Formula & Space group & Case & Functional & Remark & Result \\
\hline
Pm-3m Ca3PN(110) on Cmcm InI(010) & - & - & ML-r2SCAN+rVV10 with HSE06 band edges & - & valence offset (film less substrate) 0.9 eV \\
CaMg$_{14}$CoO$_{16}$ & P4/mmm & - & ML-r2SCAN+U & - & hole mass 10 m_e \\
amorphous Si80Pd14P6 oxide & - & - & ML-r2SCAN with HSE06's shift & a learned potential made the glass; this method failed a lab check & estimated Tauc gap 4.6 eV \\
Re$_{4}$In$_{3}$ & I4/mmm & - & ML-r2SCAN, quasi-harmonic to first order & - & mean linear thermal expansion at 300 K by r2SCAN 9 10⁻⁶/K \\
CuSiO3 & C2/m & - & ML-r2SCAN+U+rVV10 & - & bulk modulus 68 GPa \\
Ba$_{3}$Np$_{2}$PbO$_{8}$ & I4/mmm & - & ML-DFT (r2SCAN) & - & estimated band gap 0.5 eV \\
Mo$_{3}$W/a-HfO$_{2}$ & - & - & ML-DFT (r2SCAN) & a learned potential made the glass; this method failed a lab check & effective work function 3.8 eV \\
CrPd$_{9}$Zn$_{2}$ & P4/mmm & - & ML-DFT (r2SCAN) & - & estimated band gap 0.0 eV \\
Rb$_{8}$Zr$_{6}$Si$_{9}$O$_{34}$ & I4/mmm & - & ML-hybrid DFT (HSE06) & - & formation energy -3.0 eV/atom \\
amorphous Al-Si-O-N (cation ratio Al:Si = 85:15, N/(N+O) = 0.37) & - & - & ML-r2SCAN+rVV10 & a learned potential made the glass & density 3.1 g/cm³ \\
HoSbTe & P4/nmm & - & ML-PBEsol+SOC & - & resistivity at 300 K 25 μΩ cm \\
elemental silicon & Im$\bar{3}$m & dilute-limit Mn incorporation & ML-DFT (r2SCAN) & - & heat of solution from its element 0.3 eV \\
CuAl$_{2}$/CdS(0001) interface & - & - & ML-r2SCAN with HSE06 band edges & this method failed a lab check & electron barrier -0.2 eV \\
POBr$_{2}$ & C2 & for T = 300 K & ML-r2SCAN+rVV10 & - & isotopically pure lattice thermal conductivity 0.7 W/(m K) \\
Bi$_{4}$W$_{2}$TeO$_{15}$ & C2/c & - & ML-r2SCAN+U & - & electron effective mass 1.3 m_e \\
NiHfO$_{3}$ & Pm$\bar{3}$m & scandium incorporated on the nickel sublattice & ML-hybrid DFT (HSE06) & further charges may be stable & transition level above valence band (+1/0) 3.2 eV \\